# A fitted model's guesses for materials that may not exist (not simulated directly)

| Compound | Space group | System | Theory | Remark | Result |
|---|---|---|---|---|---|
| CuGaSeS | I2₁2₁2₁ | nitrogen substitutional on sulfur | ML-r2SCAN with HSE06 band edges | further charges may be stable | acceptor ionization energy (0/1−) 0.24 eV |
| La₂₂Ga₂Ge₁₀BiP₂ | F-43m | neutral phosphorus vacancy defect, P-rich limit | ML-DFT (r2SCAN) | - | E_form 4.19 eV |
| WO₃ (tungstia) | P31c | (10-10) surface | ML-r2SCAN+U | - | ionization energy 8.59 eV |
| ZnSiO₃ (zinc metasilicate) | R-3c | bismuth substitutional on oxygen | ML-DD-RSH-CAM | further charges may be stable | charge-state transition level (1+/0) referenced to the VBM 4.38 eV |
| Y₃Sc₂Al₉In₆Te₃₀ | P-31c | - | ML-hybrid DFT (HSE06) | - | predicted band gap 1.77 eV |
| CdAl₂SnAs₄(112) surface | I-42m | from the bulk band edges | ML-hybrid DFT (HSE06) | - | ionization energy 5.46 eV |
| largely disordered BeIr on amorphous ZrO2 | - | - | ML-DFT (r2SCAN) | a learned potential made the glass; this method failed a lab check | effective work function (EWF) 4.26 eV |
| Au | Fm-3m | dilute Zn solute | ML-DFT (r2SCAN) | - | solution energy E_sol (elemental solute reference) -0.53 eV |
| ScTiAu4 | P4/mmm | (103) surface | ML-DFT (r2SCAN) | - | surface formation energy 1.44 J m⁻² |
| Hf7OsO16 | Fm-3m | neutral Os vacancy, Os-rich | ML-r2SCAN+rVV10 | - | E_form 3.22 eV |
| spinel Mg₂GeO₄ (110)/tetragonal InGaAs₂ (112) [zincblende (110)] heterojunction | - | - | ML-r2SCAN+rVV10 with HSE06 band edges | - | valence band offset ΔEv (positive if lower in InGaAs₂) -3.32 eV |
| Ti4NiIr | P4/mmm | (001) surface | ML-DFT (r2SCAN) | - | surface formation energy 2.14 J m⁻² |
| rhombohedral PtTe (0001)/wurtz-stannite Cu₂HgSiSe₄ (010) stack | - | - | ML-r2SCAN+rVV10 | this method failed a lab check | work of separation 0.36 J m⁻² |
| Hf₂CrGa | Fm-3m | hafnium–chromium anti-site defect pair, charge: 0 | ML-DFT (r2SCAN) | - | site-exchange energy for two neighboring atoms 0.91 eV |
| NdZrIr(101) surface | Pnma | - | ML-DFT (r2SCAN) | - | E_vac − EF 2.88 eV |
| La₃Pt₂Zn₄ | C2/m | - | ML-DFT (r2SCAN) | - | intraband plasma frequency 3.69 eV |
| Al0.4375Ga0.5625As/InAs0.875Sb0.125 on AlP0.75Sb0.25(001) | - | - | ML-HSE06+SOC | this method failed a lab check | valence band offset ΔEv (positive if lower in InAs₀.₈₇₅Sb₀.₁₂₅) -0.77 eV |
| CNb₃O₆ | P-1 | temperature: 300 | ML-DFT (r2SCAN) | - | direction-averaged phonon thermal conductivity of the isotopically pure crystal at room temperature from the Boltzmann transport equation with r2SCAN 7.1 W/m-K |
| Ti₄IrAl | C2/m | - | ML-DFT (r2SCAN) | - | intraband plasma frequency 3.02 eV |
| Li₂LaMoF₈ | P-1 | - | ML-r2SCAN+U | - | predicted band gap 4.37 eV |
| La₅Si₃(0001) surface | P6₃/mcm | - | ML-r2SCAN+rVV10 | - | surface formation energy 0.92 J m⁻² |
| LaGe/InGaAs₂ (110) | - | - | ML-DFT (r2SCAN) | - | areal energy density of the interface -0.54 J m⁻² |
| Nb8VAs3O4 | Ama2 | - | ML-DFT (r2SCAN) | - | intraband plasma frequency 2.17 eV |
| cubic SrF₂ (110)/orthorhombic AlInN₂ (100) [wurtzite (11-20)] heterojunction | - | - | ML-r2SCAN+rVV10 with HSE06 band edges | - | valence band offset ΔEv (positive if lower in AlInN₂) -4.77 eV |